{"compound": "WGe2/AlGaAs2(001) contact", "method": "ML-r2SCAN", "γ_int [J m⁻²]": 1.37}
{"compound": "NbPd3/Ga2AsSb(001) contact", "method": "ML-r2SCAN", "γ_int [J m⁻²]": 0.29}
{"compound": "RhSn/3C-SiC(110) contact", "method": "ML-r2SCAN", "γ_int [J m⁻²]": 1.92}
{"compound": "ZrC on SiGe(110)", "method": "ML-r2SCAN", "γ_int [J m⁻²]": 0.80}
{"compound": "Ti5Sn3/diamond(110) contact", "method": "ML-r2SCAN", "γ_int [J m⁻²]": 2.73}
{"compound": "ErSi/β-Ga2O3(001) contact", "method": "ML-r2SCAN", "γ_int [J m⁻²]": -3.49}
{"compound": "ZrFe2/β-Ga2O3(100) contact", "method": "ML-r2SCAN", "γ_int [J m⁻²]": -1.43}
{"compound": "IrGe on diamond(110)", "method": "ML-r2SCAN", "γ_int [J m⁻²]": 4.00}
{"compound": "Mo2C/β-Ga2O3(-201) contact", "method": "ML-r2SCAN", "γ_int [J m⁻²]": 1.56}
{"compound": "Ti3Pt5 on ZnSe(001)", "method": "ML-r2SCAN", "γ_int [J m⁻²]": 1.03}
{"compound": "AuGa2 on Ge(001)", "method": "ML-r2SCAN", "γ_int [J m⁻²]": 0.70}
{"compound": "YCu5/Si(100) contact", "method": "ML-r2SCAN", "γ_int [J m⁻²]": 0.36}